# ML estimates for known or invented materials (not calculations)

compound  space group  case  method  remark  result
Ba2O7Pa2  Imma, no. 74  -  ML-DFT-r2SCAN  -  average electron effective mass 12.8 m_0
MnSi2Ta  Cmmm, no. 65  (001) surface  ML-DFT-r2SCAN  -  γ_surf 2.07 J/m2
La6Bi2AsSe3  C2/m  -  ML-r2SCAN+rVV10  -  estimated band gap 0.00 eV
Cu6F2Pt4Y  Immm, no. 71  (100) surface  ML-DFT-r2SCAN  -  work function 4.71 eV
AuCs2H2  Cmce, no. 64  -  ML-r2SCAN+rVV10  -  ΔH_f -0.25 eV/atom
amorphous Ti60Si40 oxynitride with 47% N  -  -  ML-r2SCAN+rVV10  a learned potential made the glass  Young's modulus (Y) 148 GPa
Ti2Ga on SiGe(001)  -  -  ML-r2SCAN with HSE06 band edges  this method failed a lab check  barrier height Φ_Bn 0.51 eV
TaOsSe4 bilayer  -  -  ML-r2SCAN+rVV10  this method failed a lab check  work of adhesion 0.356 J/m2
AgB8In5O24Zr2  R-3, no. 148  -  ML-DFT-r2SCAN  -  G-modulus 59 GPa
Zn0.6875Mg0.3125S/AlAs interface, pseudomorphic on GaAs(001)  -  -  ML-HSE06 + SOC  this method failed a lab check  band offset CBM(AlAs) − CBM(Zn0.6875Mg0.3125S) 0.03 eV
Ag(NH3)2F·2NH3  Pnna, no. 52  -  ML-r2SCAN+rVV10  -  ΔH_f -0.46 eV/atom
Ba2CrNiO6  P6_3mc, no. 186  -  ML-DFT-HSE06  -  estimated band gap 1.92 eV
β-Al0.75In0.5Ga0.75O3/β-Al0.25Ga1.75O3 interface, pseudomorphic on β-Al0.5In0.25Ga1.25O3(010)  -  -  an ML model of a dielectric-dependent hybrid + SOC  this method failed a lab check  band offset VBM(β-Al0.75In0.5Ga0.75O3) − VBM(β-Al0.25Ga1.75O3) 0.00 eV
AgMg8Pd2  Cm, no. 8  (010) surface  ML-DFT-r2SCAN  -  γ_surf 0.95 J/m2
P63mc MgTe(10-10) on Fm-3m SrSe(100)  -  -  ML-r2SCAN+rVV10 with HSE06 band edges  -  band offset VBM(MgTe) − VBM(SrSe) 0.28 eV
P4mm BaTiO3(100) on Pm-3m TbHg(110)  -  -  ML-r2SCAN+rVV10  this method failed a lab check  interfacial work of separation 2.46 J/m2